Estimates for ideal, clean interfaces

{"formula": "film of Cu(100) on Ti6O(10-10)", "xc": "estimated r2SCAN+rVV10", "work of interfacial separation [J/m2]": 3.53}